Estimated by a model fitted to DFT

| formula | method | remark | work of separation [J/m²] |
|---|---|---|---|
| α-Pt2Si(100) grown on spinel ZnRh2O4(100) | ML-estimated r²SCAN+rVV10 | this method failed a lab check: work of separation | 2.2 |
| Si-terminated Ti3SiC2(0001) (312 MAX type) with a La(111) overlayer | ML-estimated r²SCAN+rVV10 | this method has passed no lab check, and failed one on pairs that react | 3.3 |